Estimated by a model fitted to DFT

- alpha-GaN, C atom occupying a Ga site paired with Hf substituting for Ga: ML-estimated HSE06 charge-neutral pair binding energy 0.73 eV